# A fitted model's guesses for real and hypothetical materials

[ML-r2SCAN] Sc6SeTe5 in C2/m: imaginary part of the interband dielectric function at 0.5 eV = 51
[ML-r2SCAN+rVV10] La6MnGa15Te2Au9 in Cmcm: ρ × λ (worst axis) = 76 ×10⁻¹⁶ Ω m²